A fitted model's guesses for known or invented materials (not calculations).

With ML-RPBE, we obtain for the (110) surface of MgPt2Au (P4/mmm) a RPBE adsorption energy of OH of 0.25 eV.